compound, symmetry, system, theory, result
FrRbNaSb (francium rubidium sodium antimonide), P-3m1, temperature: 300, ML-r2SCAN meta-GGA, "isotopically pure average lattice thermal conductivity at 300 K (r2SCAN, BTE) 0.59 W/mK"
In4GePtO10, P2_1/c, at T = 300 K, ML-r2SCAN meta-GGA, κ_lat without phonon-isotope scattering 5.0 W/mK
MgZnSe2 (magnesium zinc selenide), R3m, at T = 300 K, ML-r2SCAN+rVV10, κ_lat without phonon-isotope scattering 14.4 W/mK
ZnCd2Te3 (zinc cadmium telluride), Cmc2_1, temperature: 300, ML-r2SCAN+rVV10, "isotopically pure average lattice thermal conductivity at 300 K (r2SCAN, BTE) 4.1 W/mK"
Al3AsTe3, Cm, at T = 300 K, ML-r2SCAN+rVV10, κ_lat without phonon-isotope scattering 7.7 W/mK
KCr3AgAs3S10, P31m, at T = 300 K, ML-r2SCAN+rVV10, κ_lat without phonon-isotope scattering 1.86 W/mK
Sr8Zr3Sb4O24, Pmn21, at 300 K, ML-r2SCAN meta-GGA, κ_lat without phonon-isotope scattering 1.94 W/mK
BiGeO3, P-31m, -, ML-r2SCAN+D4, "isotopically pure average lattice thermal conductivity at 300 K (r2SCAN, BTE) 5.4 W/mK"
Ba5CaPtS5 (barium calcium platinum sulfide), P-1, temperature: 300, ML-r2SCAN meta-GGA, "isotopically pure average lattice thermal conductivity at 300 K (r2SCAN, BTE) 2.55 W/mK"
C29H32N4O4, I-4, at 300 K, ML-r2SCAN meta-GGA, κ_lat without phonon-isotope scattering 1.36 W/mK
RaIn4Se7 (radium indium selenide), Pc, temperature: 300, ML-r2SCAN meta-GGA, "isotopically pure average lattice thermal conductivity at 300 K (r2SCAN, BTE) 0.313 W/mK"
Cu5ZnO8 (copper zinc oxide), F-43m, -, ML-r2SCAN meta-GGA, "isotopically pure average lattice thermal conductivity at 300 K (r2SCAN, BTE) 19.2 W/mK"